Estimated by a model fitted to DFT

estimated HSE06 gives the Mn_i-Cl_i complex in Si-I (remark: shallow levels aren't counted) a transition level above valence band (+1/0) of 0.75 eV.
ML-HSE06 gives the Sn_W-Mg_W complex in 2H-WSe2 (remark: shallow levels aren't counted) a transition level above valence band (-2/-3) of 1.43 eV.